| crystal | symmetry | system | theory | remark | result |
|---|---|---|---|---|---|
| NbZnSb$_2$Pt$_4$ | P4/mmm, No. 123 | - | ML-DFT-r2SCAN | - | plasma frequency 4.78 eV |
| Y$_3$Sn$_5$ | Fdd2, No. 43 | - | ML-DFT-r2SCAN | - | room-temperature resistivity 87 uOhm cm |
| Ge$_{0.6875}$Si$_{0.3125}$/Ge$_{0.625}$Si$_{0.375}$ interface, (001) orientation, at the in-plane lattice constant of Si$_{0.25}$Ge$_{0.75}$ | - | - | ML-HSE06 + SOC | this method failed a lab check | VBO (Si$_{0.3125}$Ge$_{0.6875}$ relative to Si$_{0.375}$Ge$_{0.625}$) 0.04 eV |
| Sc$_6$Rh$_8$Hg$_3$ | P4/mmm, No. 123 | (001) slab | ML-DFT-r2SCAN | - | surface formation energy 0.65 J/m^2 |
| melt-quenched amorphous As–Te–Se–S (19 at.% As, 15 at.% Te, 35 at.% Se and 31 at.% S) | - | - | ML-r²SCAN+rVV10 | a learned potential made the glass | formation energy E$_f$ 0.05 eV/atom |
| antifluorite dimagnesium carbide | - | H incorporated on the C sublattice | ML-DFT-HSE06 | further charges may be stable | (−1/0) acceptor level above the valence band 1.63 eV |
| Ba$_2$Cu$_2$Te$_2$S | C2/m, No. 12 | - | ML-DFT-HSE06 | - | optical dielectric constant 7.13 |
| Li$_{11}$H$_{11}$ClF$_2$O | P2$_1$, No. 4 | - | ML-r²SCAN+rVV10 | - | electron band mass 2.71 m_0 |
| Pd$_5$Ti | C2/m, No. 12 | (11$\bar{1}$) slab | ML-DFT-r2SCAN | - | workfunction 4.58 eV |
| melt-quenched amorphous Si–B–Te (7 at.% Si, 6 at.% B and 87 at.% Te) | - | - | ML-DFT-r2SCAN | a learned potential made the glass | formation energy E$_f$ 0.07 eV/atom |
| Rb$_2$SrCdF$_6$ | Fm$\bar{3}$m, No. 225 | F vacancy ($\mathrm{Va_{F}}$) diffusion, ion charge: -1, path: the easiest | ML-r²SCAN on a learned potential's paths | - | migration energy 0.15 eV |
| HfTi$_2$C | Cmmm, No. 65 | Ti vacancy ($\mathrm{Va_{Ti}}$) diffusion, path: the easiest | ML-r²SCAN on a learned potential's paths | - | migration energy 1.97 eV |
| monolayer WS$_2$ in contact with Mg(0001) | - | - | ML-r²SCAN+rVV10 with HSE06 band edges | this method failed a lab check | n-type Schottky barrier 0.45 eV |
| NaInGeSe4 | I222 | - | ML-r²SCANh | - | static dielectric constant κ 11.2 |
| RbInTe$_2$ | I4/mcm, No. 140 | - | ML-r²SCAN+rVV10 | - | directionally averaged lattice thermal conductivity κ$_l$ at 300 K for a monoisotopic composition (Peierls–Boltzmann equation, r2SCAN) 1.58 W/mK |
| In$_{14}$Cr$_5$O$_{36}$ | C2, No. 5 | - | ML-DD-r²SCANH with spin-orbit coupling | - | predicted bandgap energy 2.90 eV |